# Values estimated by a neural network for possibly hypothetical materials

compound  method  remark  formation energy E_f [eV/atom]
amorphous SnO2–ZnO–WO3–In2O3 (54.8 mol% SnO2, 21.5 mol% ZnO, 16.1 mol% WO3, 7.5 mol% In2O3)  ML-r2SCAN+rVV10  a learned potential made the glass  -1.82